# ML estimates (not calculations)

formula & symmetry & theory & result \\
\hline
Ru2Na2O7 & Ima2 & ML-r2SCAN meta-GGA & shear modulus 60 GPa \\
Cu3Au(111) on Ga2O3(11−20) (corundum structure) & - & ML-r²SCAN+rVV10 with HSE06 band edges & electron barrier 0.84 eV \\